A fitted model's guesses for possibly hypothetical materials (not simulated directly).

the α-FeSi<sub>2</sub>/α-Ga<sub>2</sub>O<sub>3</sub> (0001) contact was studied in ML-r2SCAN with HSE06 band edges (remark: this method failed a lab check), where its n-type Schottky barrier height equals 0.3 eV. the V<sub>2</sub>Ga<sub>5</sub>/c-BN (001) contact was studied in ML-r2SCAN with HSE06 band edges (remark: this method failed a lab check), where its n-type Schottky barrier height equals 3.1 eV. Within ML-r2SCAN with HSE06 band edges, PtSn on GaAs(001) (remark: this method failed a lab check) is found to have an n-type Schottky barrier height of 0.7 eV. YSi on InGaAs2(110) was studied in ML-r2SCAN with HSE06 band edges (remark: this method failed a lab check), where its n-type Schottky barrier height equals -0.2 eV. the Tm/GaN (0001) contact was studied in ML-r2SCAN with HSE06 band edges (remark: this method failed a lab check; 4f levels left out), where its n-type Schottky barrier height equals 1.2 eV. Ta2Si on InGaP2(110) was studied in ML-r2SCAN with HSE06 band edges (remark: this method failed a lab check), where its n-type Schottky barrier height equals 0.7 eV. Within ML-r2SCAN with HSE06 band edges, the Nb<sub>4</sub>N<sub>5</sub>/GaN (10-10) contact (remark: this method failed a lab check) is found to have an n-type Schottky barrier height of 0.8 eV. Within ML-r2SCAN with HSE06 band edges, the VB/ZnSe (110) contact (remark: this method failed a lab check) is found to have an n-type Schottky barrier height of 0.6 eV. the PdCu<sub>3</sub>/InAlAs<sub>2</sub> (110) contact was studied in ML-r2SCAN with HSE06 band edges (remark: this method failed a lab check), where its n-type Schottky barrier height equals 0.6 eV. the WRh<sub>3</sub>/β-Ga<sub>2</sub>O<sub>3</sub> (001) contact was studied in ML-r2SCAN with HSE06 band edges (remark: this method failed a lab check), where its n-type Schottky barrier height equals 0.9 eV. Within ML-r2SCAN with HSE06 band edges, the Ag/6H-SiC (000-1) contact (remark: this method failed a lab check) is found to have an n-type Schottky barrier height of 1.3 eV. Within ML-r2SCAN with HSE06 band edges, the Nb<sub>6</sub>C<sub>5</sub>/CdSe (0001) contact (remark: this method failed a lab check) is found to have an n-type Schottky barrier height of -0.4 eV. Within ML-r2SCAN with HSE06 band edges, the LaNi<sub>3</sub>/H-terminated diamond (111) contact (remark: this method failed a lab check) is found to have an n-type Schottky barrier height of 3.3 eV. Within ML-r2SCAN with HSE06 band edges, Ni3Sb on c-BN(001) (remark: this method failed a lab check) is found to have an n-type Schottky barrier height of 3.5 eV. Within ML-r2SCAN with HSE06 band edges, the Pt<sub>3</sub>In/InGaP<sub>2</sub> (001) contact (remark: this method failed a lab check) is found to have an n-type Schottky barrier height of 0.9 eV. the YB<sub>12</sub>/Si (001) contact was studied in ML-r2SCAN with HSE06 band edges (remark: this method failed a lab check), where its n-type Schottky barrier height equals 0.4 eV. Within ML-r2SCAN with HSE06 band edges, the PdSn/CdS (0001) contact (remark: this method failed a lab check) is found to have an n-type Schottky barrier height of 0.4 eV. Within ML-r2SCAN with HSE06 band edges, the YNi/β-Ga<sub>2</sub>O<sub>3</sub> (100) contact (remark: this method failed a lab check) is found to have an n-type Schottky barrier height of 0.0 eV. the YNi<sub>3</sub>/6H-SiC (0001) contact was studied in ML-r2SCAN with HSE06 band edges (remark: this method failed a lab check), where its n-type Schottky barrier height equals 1.2 eV. the V<sub>3</sub>Sb/Ga<sub>2</sub>AsP (110) contact was studied in ML-r2SCAN with HSE06 band edges (remark: this method failed a lab check), where its n-type Schottky barrier height equals 1.0 eV. the Lu<sub>5</sub>Si<sub>3</sub>/Si (001) contact, with segregated Ga was studied in ML-r2SCAN with HSE06 band edges (remark: this method failed a lab check), where its n-type Schottky barrier height equals 0.2 eV. the PtBi<sub>2</sub>/O-terminated diamond (111) contact was studied in ML-r2SCAN with HSE06 band edges (remark: this method failed a lab check), where its n-type Schottky barrier height equals 3.8 eV. the ScGa/InGaP<sub>2</sub> (001) contact was studied in ML-r2SCAN with HSE06 band edges (remark: this method failed a lab check), where its n-type Schottky barrier height equals 0.6 eV. the Mo<sub>2</sub>N/ZnO (10-10) contact was studied in ML-r2SCAN with HSE06 band edges (remark: this method failed a lab check), where its n-type Schottky barrier height equals 0.0 eV.